compound & theory & remark & interfacial work of separation [J m⁻²] \\
\hline
cubic LaMg2 (110) covered by cubic Ca (100), coincidence cell 4 & ML-r2SCAN+rVV10 & this method failed a lab check & 1.30 \\